# Estimates from a network trained on simulations for materials that may not exist (not calculations)

Si(111) contacted by IrSn2; ML-r2SCAN with HSE06 band edges (remark: this method failed a lab check); Φ_Bn: 0.69 eV
InAlP2(110) contacted by NbIr; ML-r2SCAN with HSE06 band edges (remark: this method failed a lab check); Φ_Bn: 0.96 eV
Pd2As on H-terminated diamond(001); ML-r2SCAN with HSE06 band edges (remark: this method failed a lab check); Φ_Bn: 4.91 eV
α-Ga2O3(0001) contacted by Mg2La; ML-r2SCAN with HSE06 band edges (remark: this method failed a lab check); Φ_Bn: -0.15 eV